Estimates for ideal, clean interfaces

film of Ni3Sn4(20-1) [C2/m] on YB4(100) [P4/mbm] by ML-predicted r2SCAN+rVV10 → work of separation 2.57 J/m²